Estimates, from a fitted model

Cr1 O6 Sb2, ML-estimated highest Γ-point phonon frequency: 780 cm-1 (RT)
Note that the room-temperature ML-estimated refractive index n of GaSb$_{0.89}$Bi$_{0.11}$ is 4.5.
The ML-estimated bulk modulus characteristic of Rb2Ni(CO3)2 is 42 GPa.
Typical value at room temperature, ML-estimated Debye temperature of P4 Rb1 Ru4 Yb1: 240 K
The ML-estimated Debye temperature of hexagonal Cr1 Ge2 (P6/mmm) equals 478 K.
The ML-estimated band gap of As3 Eu1 Ge3 is 1.02 eV.
The material of interest, Pb5 Se8, has an ML-estimated band gap of 0.67 electron-volts.
Ta0.78Mn2.22 possesses an ML-estimated Young's modulus E of 240 GPa.
Parameter used for Ag1 Dy1 O3 Zn1 — ML-estimated energy gap: 2.9 eV
The ML-estimated fundamental gap of Bi$_{1.5}$Sb$_{0.5}$S$_{1.4}$Se$_{1.6}$ is 0.96 electron volts (room temperature).
Mn0.9Fe0.1Al2O4 is described by an ML-estimated electronic dielectric constant of 3.21.
Short answer: ML-estimated lattice constant c of tetragonal Cl1 S1 Yb1 [P4/nmm] is 16.6 Å.